Calculated results with some random noise added

anatase TiO2, Al_Ti substitutional defect immediately neighbouring substitutional Y on the Ti site | approximate HSE06 (remark: the host may rearrange around Al_Ti–Y_Ti(+1); a lower state of Al_Ti–Y_Ti(+1) may be missing) | charge transition level (+1/0) below the conduction band minimum 2.7 eV
rock-salt MgO, V_Mg vacancy beside a B_Mg substitution | approximate HSE06 | energy of the 0/-1 transition below the conduction band bottom 5.93 eV
rhombohedral LaAlO3, Ca substituting for La as a nearest neighbour of a single N atom replacing O | approximate HSE06 (remark: the host may rearrange around Ca_La–N_O(+1)) | depth of the +1/-1 level below the CBM 3.32 eV
Hf0.5Zr0.5O2 in hafnia's polar orthorhombic form, with Hf and Zr in alternate (001) planes, substitutional Al on the Zr sublattice paired with W in place of one Hf atom | approximate HSE06 (remark: some electrons of Al_Zr–W_Hf(-4) may be the host's own) | E_C − ε(-3/-4) 0.22 eV